Rough figures, taken from calculations and perturbed at random

At the approximate r2SCAN level, C migration by the interstitial mechanism in HfO2 (P21/c) (monoclinic, charge +4) shows a long-range migration barrier (along [0 0 1]) of 0.54 eV.
At the approximate r2SCAN level, the interstitial Sn atom in charge state +4 in β-Ga2O3 (remark: r2SCAN's barrier changed by +0.36 eV from the smaller supercell to the larger, so it may not be converged in the cell's size; In r2SCAN a form with the displaced host atom further from the guest, or the host further rearranged, lies up to 0.5 eV below the lowest compact form) shows a rate-limiting migration barrier (along [0 0 1]) of 1.01 eV.